Values estimated by a neural network for known or invented materials:

We ran ML-r2SCAN+rVV10 on a (110)-oriented orthorhombic Br₂CuI₂Rb₂ surface (space group Cmce) (from the bulk band edges) and found that its electron affinity is 5.23 eV.

When a (11̄1)-oriented triclinic Mn₉O₁₀ surface (space group P1̄) (from the bulk band edges) is calculated with ML-r2SCAN+U, the electron affinity is 3.25 eV.

When a (310)-oriented monoclinic Ba₄Lu₃O₁₀Y surface (space group Cm) (from the bulk band edges) is calculated with ML-r2SCAN, the electron affinity is 0.46 eV.

We ran ML-HSE06 on a (001)-oriented orthorhombic CaIn₂S₄ surface (space group Pnma) (from the bulk band edges) and found that its electron affinity is 4.45 eV.

When a (001)-oriented tetragonal As₂MgSn surface (space group I4̄2d) (from the bulk band edges) is calculated with ML-r2SCAN+rVV10, the electron affinity is 4.38 eV.

We ran ML-HSE06 on the (30-1) surface of Ru4Si5O20 (space group C2) (from the bulk band edges) and found that its electron affinity is 6.18 eV.

When a (021)-oriented orthorhombic CrGeO₄PS₂ surface (space group Pbcn) (from the bulk band edges) is calculated with ML-r2SCAN, the electron affinity is 4.71 eV.

We ran ML-HSE06 on a (0001)-oriented rhombohedral Ba₂O₁₆Zr₇ surface (space group R3̄) (from the bulk band edges) and found that its electron affinity is 1.74 eV.

When a (110)-oriented tetragonal CrGeMoO₆ surface (space group P4₂nm) (from the bulk band edges) is calculated with ML-r2SCAN+U, the electron affinity is 5.34 eV.

When a (010)-oriented triclinic InMo₂O₆ surface (space group P1̄) (from the bulk band edges) is calculated with ML-HSE06, the electron affinity is 4.28 eV.

We ran ML-HSE06 on a (110)-oriented monoclinic C₁₄H₁₂N₂O₂ surface (space group P2₁/c) (from the bulk band edges) and found that its electron affinity is 3.18 eV.

When the (11-1) surface of NaTlRaO3 (space group C2/c) (from the bulk band edges) is calculated with ML-HSE06, the electron affinity is 2.64 eV.

When a (101)-oriented tetragonal BeO₇Pb₂Si₂ surface (space group P4̄2₁m) (from the bulk band edges) is calculated with ML-r2SCAN+U, the electron affinity is 2.53 eV.

We ran ML-HSE06 on a (110)-oriented cubic IrSnV surface (space group F4̄3m) (from the bulk band edges) and found that its electron affinity is 3.90 eV.

When a (010)-oriented orthorhombic rubidium orthoarsenate surface (space group Pnma) (from the bulk band edges) is calculated with ML-r2SCAN, the electron affinity is 0.30 eV.

We ran ML-HSE06 on the (001) surface of Ba3Si2Sb4 (space group C2/c) (from the bulk band edges) and found that its electron affinity is 3.08 eV.

We ran ML-HSE06 on a (101̄1)-oriented hexagonal Br₃KNi surface (space group P6₃/mmc) (from the bulk band edges) and found that its electron affinity is 3.44 eV.

When a (110)-oriented tetragonal GeO₄Si surface (space group I4₁md) (from the bulk band edges) is calculated with ML-r2SCAN+U, the electron affinity is 4.95 eV.

We ran ML-r2SCAN+U on a (001)-oriented triclinic NiO₇P₂Sr surface (space group P1̄) (from the bulk band edges) and found that its electron affinity is 2.96 eV.

When the (110) surface of CdZnTe2 (space group I-42d) (from the bulk band edges) is calculated with ML-r2SCAN+rVV10, the electron affinity is 3.98 eV.

We ran ML-HSE06 on a (101̄)-oriented monoclinic B₂In₂K₂O₇ surface (space group P2₁/c) (from the bulk band edges) and found that its electron affinity is 2.04 eV.

When a (001)-oriented orthorhombic Cl₃Cs₂Cu surface (space group Pnma) (from the bulk band edges) is calculated with ML-HSE06, the electron affinity is 0.26 eV.

When a (001)-oriented orthorhombic Ba₂NO₃P surface (space group Pnma) (from the bulk band edges) is calculated with ML-r2SCAN, the electron affinity is -1.05 eV.

We ran ML-r2SCAN+rVV10 on a (001)-oriented monoclinic Bi₂ClInS₄ surface (space group C2/m) (from the bulk band edges) and found that its electron affinity is 4.78 eV.

We ran ML-r2SCAN+rVV10 on the (001) surface of UMn2Sb2Rh2O13 (space group C2/m) (from the bulk band edges) and found that its electron affinity is 4.89 eV.

When a (110)-oriented orthorhombic Al₈BaGeO₁₈Tm₂ surface (space group Pmc2₁) (from the bulk band edges) is calculated with ML-HSE06 (remark: 4f levels left out), the electron affinity is 1.54 eV.

We ran ML-HSE06 on the (0001) surface of SrGeTeO6 (space group P-6c2) (from the bulk band edges) and found that its electron affinity is 0.43 eV.

We ran ML-r2SCAN+rVV10 on a (201̄)-oriented monoclinic Ca₄SnTe₅ surface (space group C2/m) (from the bulk band edges) and found that its electron affinity is 2.74 eV.

We ran ML-HSE06 on the (001) surface of NbVO4 (space group C2/m) (from the bulk band edges) and found that its electron affinity is 3.39 eV.

When a (010)-oriented monoclinic BiGa₃S₆ surface (space group P2₁/m) (from the bulk band edges) is calculated with ML-r2SCAN+rVV10, the electron affinity is 4.29 eV.

We ran ML-r2SCAN+rVV10 on a (11̄1)-oriented triclinic RbS₃ScZn surface (space group P1) (from the bulk band edges) and found that its electron affinity is 2.79 eV.

We ran ML-r2SCAN+rVV10 on a (023)-oriented orthorhombic AsCaSbSrZn surface (space group Cmc2₁) (from the bulk band edges) and found that its electron affinity is 2.61 eV.